Surrogate-model predictions

formula; theory; remark; work of separation [J/m²]
Nb₅Te₄(110) deposited on Cr(100); ML-r²SCAN+rVV10; -; 1.66
Pd(001)/RhSi(110) interface; ML-r²SCAN+rVV10; this method has passed no lab check, and failed one on pairs that react; 3.84
Fm-3m GdSb(100) on Cmcm Nb2B3(111); ML-r²SCAN+rVV10; -; 2.18
LuIr₂(110) deposited on cubic ZrO₂(110); ML-r²SCAN+rVV10; this method failed a lab check: work of separation; 1.98
NbSe₂(0001) deposited on Ti₆O(0001); ML-r²SCAN+rVV10; -; 3.09
ErMg(111) deposited on PbI₂(0001); ML-r²SCAN+rVV10; this method failed a lab check: work of separation; 1.48
NaTmS₂(0001) deposited on InSiTe₃(0001); ML-r²SCAN+rVV10; -; 0.28
CoAl(110) deposited on PbTi₃O₇(001); ML-r²SCAN+rVV10; this method failed a lab check: work of separation; 1.42
NbSi₂(0001) deposited on AlN(11-20); ML-r²SCAN+rVV10; this method failed a lab check: work of separation; 2.29
P6222 NbGe2(10-10) on Pnma NiSi(011); ML-r²SCAN+rVV10; -; 3.27
I4/mmm SnF4(001) on Fd-3m Ge(110); ML-r²SCAN+rVV10; -; 0.76
Cu(100) deposited on PtO₂(100); ML-r²SCAN+rVV10; this method failed a lab check: work of separation; 3.03
rhombohedral Al₂O₃(0001) deposited on Na₃P(0001); ML-r²SCAN+rVV10; -; 2.15
MoP₂(111) deposited on ZrSe₂(0001); ML-r²SCAN+rVV10; this method failed a lab check: work of separation; 0.45
AlP(110) deposited on CsH(110); ML-r²SCAN+rVV10; -; 0.82
WSi₂(101) deposited on Ti₃AlC(110); ML-r²SCAN+rVV10; -; 5.08
LuS(100) deposited on TiAl₃(001); ML-r²SCAN+rVV10; -; 2.66
Pt₃Si(11-1) deposited on SeO₂(100); ML-r²SCAN+rVV10; this method failed a lab check: work of separation; 0.73
CoAl(110)/Ta₂O₅(111) interface; ML-r²SCAN+rVV10; this method failed a lab check: a work of adhesion's change between two substrates; 1.29
ScB₁₂(100) deposited on Nb₃Ge(110); ML-r²SCAN+rVV10; -; 5
YBO₃(100) deposited on SrSe(100); ML-r²SCAN+rVV10; -; 0.9
CuS₂(100) deposited on AgLaOS(102); ML-r²SCAN+rVV10; this method failed a lab check: work of separation; 0.76
C2/m CoGe(001) on Pnma Ir3Si4(100); ML-r²SCAN+rVV10; -; 3.86
CuAl₂(110) deposited on PdTe(10-11); ML-r²SCAN+rVV10; -; 2